Surrogate-model predictions

surrogate HSE06 run on wurtzite GaN, interstitial Cu immediately neighbouring the Nb_Ga substitutional defect (remark: shallow levels aren't counted) finished: +3/+2 level below the conduction band minimum = 1.65 eV
surrogate HSE06 run on Hf0.5Zr0.5O2 in hafnia's polar orthorhombic form, with Hf and Zr in alternate (001) planes, Si at a Hf site beside an In_Hf substitution finished: binding energy (positive if they attract) (between neutral defects) = 0.82 eV
ML-predicted HSE06 run on MgO, interstitial B atom, q = +1, rock-salt finished: long-range migration barrier = 1.71 eV
estimated HSE06 run on alpha-quartz SiO2 (P3221), Hf atom occupying a Si site paired with Zn on the Si site (remark: shallow levels aren't counted) finished: -1/-2 thermodynamic level below the CBM = 4.65 eV
ML-predicted HSE06 run on rutile GeO2 (P42/mnm), nearest-neighbour configuration of one Co atom in an interstitial position and Si substituting for Ge finished: binding energy (positive if they attract) (Si_Ge(0) + Co_i(+2) → Si_Ge–Co_i(+2)) = 0.16 eV
ML-predicted HSE06 run on SnO2 (P42/mnm), I migration by the vacancy mechanism, rutile, on O's site, paired with a vacancy of O, charge +3 finished: hopping barrier for long-range diffusion = 2.5 eV
ML-predicted r2SCAN run on ZnSe, Fe on interstitial sites [0], zinc-blende finished: diffusion barrier = 0.49 eV
surrogate HSE06 run on monoclinic HfO2, interstitial Ni immediately neighbouring the Ta_Hf substitutional defect finished: energy released by the reaction Ta_Hf(-1) + Ni_i(-1) → Ta_Hf–Ni_i(-2) = 0.43 eV